Surrogate-model predictions for real and hypothetical materials.

ML-DFT-r2SCAN run on Nb2W2Se3S3 [Pmmn] finished: imaginary part of the interband dielectric function at 1.25 eV = 2.86